Surrogate-model predictions

IrO2(100) (rutile structure) with a Pb(001) overlayer
functional: ML-r2SCAN+rVV10
remark: this method has passed no lab check, and failed one on pairs that react
interfacial work of separation: 1.7 J/m²

film of FeNi3(100) on Pt2Si(101)
functional: ML-r2SCAN+rVV10
interfacial work of separation: 3.4 J/m²

film of LuMg(111) on CaMg2Sb2(0001)
functional: ML-r2SCAN+rVV10
remark: this method failed a lab check: work of separation
interfacial work of separation: 1.6 J/m²

film of Pd7Se4(010) on LaMg3(100)
functional: ML-r2SCAN+rVV10
interfacial work of separation: 3.3 J/m²

Cu2O(111) (cuprite structure) with a Pt(001) overlayer
functional: ML-r2SCAN+rVV10
remark: this method failed a lab check: a work of adhesion's change between two substrates
interfacial work of separation: 2.5 J/m²

film of YRh2(110) on Li(110)
functional: ML-r2SCAN+rVV10
interfacial work of separation: 2.4 J/m²

film of LaZn5(0001) on monoclinic MoO2(010)
functional: ML-r2SCAN+rVV10
interfacial work of separation: 2 J/m²

GaN(11−20) (wurtzite structure) with a TiAl(101) overlayer
functional: ML-r2SCAN+rVV10
remark: this method failed its lab check
interfacial work of separation: 2.7 J/m²

film of LaRu2(100) on Hf3Te2(001)
functional: ML-r2SCAN+rVV10
interfacial work of separation: 1.6 J/m²

Fm-3m ThGe(100) on I41/amd YSi2(001)
functional: ML-r2SCAN+rVV10
interfacial work of separation: 1.9 J/m²

Fm-3m LaMg3(111) on P63/mmc LiO(0001)
functional: ML-r2SCAN+rVV10
remark: this method failed a lab check: work of separation
interfacial work of separation: 6.3 J/m²

film of MoB2(10-14) on LaB6(111)
functional: ML-r2SCAN+rVV10
interfacial work of separation: 2.3 J/m²

film of PdTe2(0001) on Mo5Si3(100)
functional: ML-r2SCAN+rVV10
interfacial work of separation: 2.5 J/m²

film of rhombohedral GeTe(11-20) on CuAlTe2(103)
functional: ML-r2SCAN+rVV10
interfacial work of separation: 0.5 J/m²

film of Cu(100) on YMg(110)
functional: ML-r2SCAN+rVV10
interfacial work of separation: 2.7 J/m²

Li2O(110) (antifluorite structure) with an Ir(001) overlayer
functional: ML-r2SCAN+rVV10
remark: this method failed a lab check: a work of adhesion's change between two substrates
interfacial work of separation: 1.7 J/m²

film of AlInAs2(001) [zincblende (100)] on AgLaOS(001)
functional: ML-r2SCAN+rVV10
interfacial work of separation: 1.7 J/m²

film of Pt2Ge3(201) on YZn(100)
functional: ML-r2SCAN+rVV10
interfacial work of separation: 3.1 J/m²

film of Bi(01-12) on Rb2ZnCl4(001)
functional: ML-r2SCAN+rVV10
remark: this method failed a lab check: work of separation
interfacial work of separation: 0.2 J/m²

film of WSi2(001) on KAlF4(001)
functional: ML-r2SCAN+rVV10
remark: this method failed a lab check: work of separation
interfacial work of separation: 0.2 J/m²

film of β-Co(111) on Ru2Si(010)
functional: ML-r2SCAN+rVV10
interfacial work of separation: 4.5 J/m²

In2O3(11−20) (corundum structure) with an Au(001) overlayer
functional: ML-r2SCAN+rVV10
remark: this method failed a lab check: a work of adhesion's change between two substrates
interfacial work of separation: 1.1 J/m²

film of Ti5Te4(110) on LaOCl(001)
functional: ML-r2SCAN+rVV10
remark: this method failed a lab check: work of separation
interfacial work of separation: 0.3 J/m²

film of Au(100) on Sr3P4(010)
functional: ML-r2SCAN+rVV10
remark: this method failed a lab check: work of separation
interfacial work of separation: 1.4 J/m²

film of SrHg(100) on NaYS2(10-14)
functional: ML-r2SCAN+rVV10
remark: this method failed a lab check: work of separation
interfacial work of separation: 0.9 J/m²

film of V(110) on ZrH2(101)
functional: ML-r2SCAN+rVV10
interfacial work of separation: 3.4 J/m²

film of InGaN2(100) [wurtzite (11-20)] on Ba3P4(010)
functional: ML-r2SCAN+rVV10
interfacial work of separation: 1 J/m²

Pm-3m YbHg(111) on Fm-3m CoSi2(111)
functional: ML-r2SCAN+rVV10
interfacial work of separation: 2.3 J/m²

film of K3P(0001) on PtS2(0001)
functional: ML-r2SCAN+rVV10
interfacial work of separation: 0.6 J/m²

film of FeP2(101) on CuBr(100)
functional: ML-r2SCAN+rVV10
interfacial work of separation: 0.9 J/m²

film of Sr2PdO3(001) on RbSmS2(0001)
functional: ML-r2SCAN+rVV10
interfacial work of separation: 0.3 J/m²

WO3(010) (monoclinic tungsten trioxide structure) with a Pt3Sn(111) overlayer
functional: ML-r2SCAN+rVV10
remark: this method failed a lab check: a work of adhesion's change between two substrates
interfacial work of separation: 0.6 J/m²